rhombohedral C8O13 (R-3) | ML-DFT-r2SCAN | mean lattice thermal conductivity with one isotope of each element at 300 K by the Boltzmann equation in r2SCAN: 1.40 W/(m K)
HfPO4 (Cmcm), at 300 K | ML-r²SCAN+U | isotopically pure lattice thermal conductivity: 10.8 W/(m K)
SrLaMnNbO6 (P21), at 300 K | ML-DFT-r2SCAN | isotopically pure lattice thermal conductivity: 2.90 W/(m K)
La7Ge2Te6At4Au3 (P-1) | ML-DFT-r2SCAN | mean lattice thermal conductivity with one isotope of each element at 300 K by the Boltzmann equation in r2SCAN: 0.64 W/(m K)
orthorhombic As2Te3 (arsenic tritelluride) (Pnma), temperature: 300 | ML-r²SCAN+rVV10 | mean lattice thermal conductivity with one isotope of each element at 300 K by the Boltzmann equation in r2SCAN: 0.81 W/(m K)
Sr2Sb2Se5 (Ima2) | ML-r²SCAN+rVV10 | mean lattice thermal conductivity with one isotope of each element at 300 K by the Boltzmann equation in r2SCAN: 0.71 W/(m K)
triclinic AgBaGa3ScSe6 (P-1), T/K = 300 | ML-DFT-r2SCAN | isotopically pure lattice thermal conductivity: 0.68 W/(m K)
Li4Mn2SnGeSe8 (I212121) | ML-r²SCAN+rVV10 | mean lattice thermal conductivity with one isotope of each element at 300 K by the Boltzmann equation in r2SCAN: 3.5 W/(m K)